Learned estimates of DFT results for materials that may not exist (not first-principles results)

| Formula | Symmetry | Functional | Result |
|---|---|---|---|
| cubic NaNO3 | Fd-3m | ML-hybrid DFT (HSE06) | sub-bandgap reflectance 0.0353 |
| Ag5Bi2F12 | C2/m | ML-DFT (r2SCAN) | ΔHf (incl. SOC) -1.65 eV/atom |
| Li9HfBi5O17 | P21 | ML-DFT (r2SCAN) | highest electromechanical coupling k² in the thickness-shear mode 2.9 % |
| Ti3OSb2 | Immm | ML-DFT (r2SCAN) | imaginary part of the dielectric constant due to interband transitions at 0.5 eV 42.2 |
| monoclinic Rb4Fe16GeTe19 | C2 | ML-r²SCAN + SOC | conduction-band spin-splitting coefficient α 0.1899 eV Å |
| cubic Sr8CaB6N12 | Pm-3m | ML-r²SCAN shifted to the HSE06 gap | α at 589 nm (direct transitions only) 0.0 per μm |
| orthorhombic La3TaO7 | Cmmm | ML-DFT (r2SCAN) | me* along c 1.00 m_0 |
| tetragonal Ba3Pd2Zn9 | I4/mmm | ML-DFT (r2SCAN) | longitudinal wave velocity 3.15 km s⁻¹ |